Surrogate-model predictions (not first-principles results).

We ran ML-r²SCAN on the (001) facet of monoclinic RbK3As2O5 (No. 8) and found that its ionisation energy is 3.7 eV. When triclinic CaZn3P8H16O32 (No. 2) is calculated with ML-r²SCAN, the electronic dielectric permittivity εel (r2SCAN meta-GGA) is 2.5. We ran ML-r²SCAN on rhombohedral Ba3FeCo3Cu15Au6 (No. 166) and found that its estimated electronic band gap is 0.0 eV. When a Rb interstitial in orthorhombic RbOsO4 (No. 60) (optimal growth conditions for forming the defect) is calculated with ML-r2SCAN with HSE06 band edges (remark: further charges may be stable), the formation energy with the Fermi level at midgap is 0.9 eV. We ran ML-r2SCAN+rVV10 on Y(0001) on Zr-ended CaZrO3(010) (orthorhombic perovskite structure) (remark: this method failed a lab check) and found that its work of separation W_sep is 2.1 J m⁻². When amorphous Zr42Al27Pb25N6 oxide is calculated with ML-r2SCAN+rVV10 (remark: a learned potential made the glass), the ρ is 5.7 g/cc. When cubic HfO2(111) covered by cubic ZrMo2(110) is calculated with ML-r2SCAN+rVV10 with HSE06 band edges (remark: this method failed a lab check), the Ec − EF at the interface is 1.5 eV. When tetragonal Fr3WF8 (No. 121) is calculated with ML-r2SCAN+U, the estimated electronic band gap is 3.1 eV.